Surrogate-model predictions

At the surrogate r2SCAN+rVV10 level, the hexagonal Co (0001)/tetragonal MoSi2 (110) interface shows a work of interfacial separation of 4.22 J/m².
At the surrogate r2SCAN+rVV10 level, Pd (001) on an Y2SiO5 (001) (X2 oxyorthosilicate structure) substrate (remark: this method failed a lab check: a work of adhesion's change between two substrates) shows a work of separation (WoS) of 1.12 J/m².